{"compound": "Ga0.5In0.5Sb/Al0.25In0.75As heterostructure grown on InAs(110)", "method": "ML-HSE06 + spin-orbit coupling", "remark": "this method failed a lab check", "electron barrier from the first layer into the second [eV]": -0.62}
{"compound": "Ga0.25In0.75As/In0.8125Al0.1875As0.5P0.5 heterostructure grown on GaSb(001)", "method": "ML-HSE06 + spin-orbit coupling", "remark": "this method failed a lab check", "electron barrier from the first layer into the second [eV]": 0.46}